# Values estimated by a neural network for known or invented materials (not calculations)

According to ML-r2SCAN+rVV10, amorphous AlSeS (atomic ratio Al:Se:S = 22:73:5) (remark: a learned potential made the glass) has a CN_avg of 3.

At the ML-r2SCAN+rVV10 level, amorphous SnInSe (atomic ratio Sn:In:Se = 48:27:25) (remark: a learned potential made the glass) shows a CN_avg of 4.

According to ML-r2SCAN+rVV10, amorphous GeTeS (atomic ratio Ge:Te:S = 43:34:23) (remark: a learned potential made the glass) has a CN_avg of 3.

At the ML-r2SCAN+rVV10 level, amorphous Ge49S38Te13 (remark: a learned potential made the glass) shows a CN_avg of 3.